Machine-learning estimates for possibly hypothetical materials (not first-principles results).

ML-DFT (r2SCAN) predicts that HgV2O6 [C2/m] has a hole effective mass of 1.75 m0.

ML-DFT (r2SCAN) predicts that CaAl$_{2}$B$_{28}$ [P1, triclinic] has a hole effective mass of 1.20 m0.

ML-DFT (r2SCAN) gives Li$_{3}$V$_{3}$Ga$_{3}$P$_{4}$Ir$_{5}$ [F$\bar{4}$3m, cubic] a hole effective mass of 0.72 m0.

ML-r2SCAN+rVV10 predicts that RbGe$_{2}$SiP$_{3}$ [Pmc2$_{1}$, orthorhombic] has a hole effective mass of 0.97 m0.

ML-DFT (r2SCAN) predicts that MgHgB8O14 [Cm] has a hole effective mass of 6.7 m0.

ML-r2SCAN+rVV10 predicts that SnTaF$_{7}$ [P2$_{1}$/m, monoclinic] has a hole effective mass of 3.3 m0.

ML-r2SCAN+rVV10 predicts that TaO4 [P1] has a hole effective mass of 5.3 m0.

ML-r2SCAN+U gives ZnFe2RhSO9 [P-1] a hole effective mass of 6.6 m0.

ML-r2SCAN+U gives Sr$_{3}$SSn$_{2}$O$_{9}$ [C2/m, monoclinic] a hole effective mass of 1.49 m0.

ML-DFT (r2SCAN) gives Cs$_{2}$KRh$_{3}$F$_{12}$ [P4/mcc, tetragonal] a hole effective mass of 8.2 m0.

ML-r2SCAN+rVV10 gives C$_{6}$N$_{4}$S$_{2}$Cl$_{2}$ [P2$_{1}$/c, monoclinic] a hole effective mass of 3.6 m0.

ML-r2SCAN+rVV10 gives C$_{8}$H$_{12}$O$_{4}$ [P$\bar{1}$, triclinic] a hole effective mass of 5.1 m0.